# Approximate values from a learned model for known or invented materials (not calculations)

orthorhombic As14Cs3In3KTa [Pna21]
functional: ML-r2SCAN+rVV10
Tr(κL)/3 of the isotopically pure material at 300 K (BTE, r2SCAN functional): 0.55 W/m·K

monoclinic Ba3CuO6Pt [C2/c]
functional: ML-r2SCAN and HSE06
ε_inf: 4.37